Formula; Symmetry; Method; Hole effective mass [m0]
trigonal GdAuTe2; P3m1; ML-r2SCAN+rVV10; 0.41